Calculated results with some random noise added

We ran approximate hybrid DFT (HSE06) on the lithium-boron pair (Li<sub>i</sub>–B<sub>Ga</sub>) in alpha-gallium mononitride and found that its association energy ((B<sub>Ga</sub>–Li<sub>i</sub>)<sup>•</sup> from B<sub>Ga</sub><sup>×</sup> + Li<sub>i</sub><sup>•</sup>, positive if bound) is 0.26 eV.